Surrogate-model predictions

According to ML-r2SCAN+rVV10, Mo2N(001) [I41/amd]/ZnCr2O4(100) [Fd-3m] (remark: this method failed a lab check: work of separation) has a work of separation of 2.81 J/m². At the ML-r2SCAN+rVV10 level, W2B(101) [I4/mcm]/NbPd3(001) [I4/mmm] shows a work of separation of 5.3 J/m². According to ML-r2SCAN+rVV10, P42/mnm V8N(110) on P6/mmm ScB2(10-11) has a work of separation of 4.1 J/m². According to ML-r2SCAN+rVV10, Cd(10-11) [P63/mmc]/TaN(10-11) [P-62m] has a work of separation of 1.71 J/m². According to ML-r2SCAN+rVV10, ZnIn2Te4(001) [I-4]/YNiSb(100) [F-43m] has a work of separation of 1.79 J/m². At the ML-r2SCAN+rVV10 level, Al(111) on MgF2(100) (rutile structure) (remark: this method failed a lab check: a work of adhesion's change between two substrates) shows a work of separation of 0.25 J/m². According to ML-r2SCAN+rVV10, HfGe2(010) [Cmcm]/PtSe2(0001) [P-3m1] has a work of separation of 1.27 J/m². According to ML-r2SCAN+rVV10, CuPd(110) bonded to Ti-terminated Ti5Si3(10−11) (remark: this method has passed no lab check, and failed one on pairs that react) has a work of separation of 4.06 J/m². According to ML-r2SCAN+rVV10, C2/m Ni3Sn4(20-1) on F-43m GaAs(111)B (remark: this method failed a lab check: work of separation) has a work of separation of 1.62 J/m². According to ML-r2SCAN+rVV10, Ti5Si3(10-10) [P63/mcm]/SiC(110) [F-43m] (remark: this method failed a lab check: work of separation) has a work of separation of 4.37 J/m². At the ML-r2SCAN+rVV10 level, MoN(10-10) [P63mc]/SrMg(100) [Pm-3m] shows a work of separation of 2.27 J/m². At the ML-r2SCAN+rVV10 level, C2/m Nb6C5(11-1) on Fm-3m Au(100) shows a work of separation of 3.15 J/m².